Predictions of a model fitted to DFT for real and hypothetical materials (not first-principles results).

[ML-r2SCAN] Tm2Cu2Ni6Sb6Pb5 (C2, no. 5): unscreened plasma energy (minimum over polarisation directions) = 2.38 eV
[ML-r2SCAN] CuGe2RuSb4 (Fmm2, no. 42): unscreened plasma energy (minimum over polarisation directions) = 2.07 eV